According to ML-DFT-r2SCAN, CuDyGe [P63mc] has a lowest plasma frequency of 1.3 eV.

At the ML-r2SCAN+rVV10 level, MgPtTe [Amm2] shows a lowest plasma frequency of 2.2 eV.